ML estimates for possibly hypothetical materials

We ran ML-DFT (r2SCAN) on amorphous ZrO2 with a Co3Pt metal gate (remark: a learned potential made the glass) and found that its unrelaxed work of adhesion is 1.84 J m⁻². When Hg2Sc3Te8Y (C2/m) is calculated with ML-DFT (r2SCAN), the ε_∞ is 10.7. When LaOF (P4/nmm) is calculated with ML-DFT (r2SCAN), the static k value is 14.7. We ran ML-r2SCAN+rVV10 on amorphous Te79Pt21 oxynitride with 19% N (remark: a learned potential made the glass) and found that its gravimetric density is 5.86 g/cc. We ran ML-hybrid DFT (HSE06) on SbSe (P21/c) and found that its ε_∞ is 12.0. When Si0.67Mg0.23Sc0.1O1.382N0.225 glass is calculated with ML-DFT (r2SCAN) (remark: a learned potential made the glass), the form. energy is -2.70 eV atom⁻¹. When a neutral O vacancy in GaO2Sb (P63/mmc) (O-rich) is calculated with ML-DFT (r2SCAN), the E_form is 3.73 eV. When one germanium and one vanadium atom with their lattice sites swapped in GeV (P213) (charge: 0) is calculated with ML-DFT (r2SCAN), the close anti-site pair energy is 2.89 eV.